A machine-learned model estimated all of the following values to approximate the stated functional; they are not calculations or measurements. Some random noise has been added.

Entry for an interstitial Ag atom in the interfacial region of Sn/Si(111) (remark: an idealized interface): surrogate r²SCAN bulk-to-interface transfer energy (dopant energy at the best interface site minus that in the semiconductor) = about -2.49 eV.
Using surrogate r²SCAN, we find that the best-site segregation energy (interface minus semiconductor interior) for Nb at an interstitial site at the Si(110) face beneath a layer of Hf$_2$Cu (remark: an idealized interface) is about -1.94 eV.
When Mg on the Si sublattice at the junction of PdSn$_3$ and Si(110) (remark: an idealized interface) is treated with surrogate r²SCAN, the best-site segregation energy is -3.1 eV.
For interstitial Pd complexed with interstitial Zr in beta-gallium oxide, the surrogate HSE06 E_bind (neutral pair from neutral constituents, positive if bound) is 0.8 eV.
The surrogate r²SCAN value of the bulk-to-interface segregation energy for an interstitial Cl atom at the Si(001) face beneath a layer of a-Al$_{0.6}$Si$_{0.4}$O$_{1.7}$ (remark: an idealized interface; a learned potential made the glass) is -1.7 eV.
Note that the surrogate r²SCAN interfacial work of separation for the W(110)/Ta$_2$B(101) (CuAl2 structure) boundary decorated with C at 0.42 monolayer coverage (remark: not checked against measurements) is 4.4 J m-2.
The pairing energy (energy released on pairing) for neutral defects obtained with surrogate HSE06 for the Sn_{Hf}-Fe_{Hf} associate in o-HfO2 (Pca21) is 0.75 eV.
Within surrogate r²SCAN, the relaxed film-substrate work of separation for the Ti(0001)/YF$_3$(001) (β-YF3 structure) boundary decorated with H at a coverage of 0.75 ML (remark: not checked against measurements) comes to 1.15 J m-2.
This section concerns a film of Ta(110) on N-ended Ta$_2$N($\bar{1}$2$\bar{1}$1) (ε-Fe2N structure) with an amount of S equivalent to 1/2 ML at the interface (remark: not checked against measurements), whose impurity-modified work of separation in surrogate r²SCAN is 1.34 J m-2.
Evaluating the binding energy E<sub>b</sub> (neutral defects, positive means attraction) for Nb<sub>i</sub>–Pd<sub>i</sub> in hafnium dioxide (HfO<sub>2</sub>) (Pca2<sub>1</sub>, no. 29) with surrogate HSE06 gives 1.91 eV.
The surrogate HSE06 value of the complex binding energy for neutral defects (positive means attraction) for a defect pair of Na in an interstitial position and a S interstitial (Na_i–S_i) in zinc-blende ZnS is 2.4 eV.
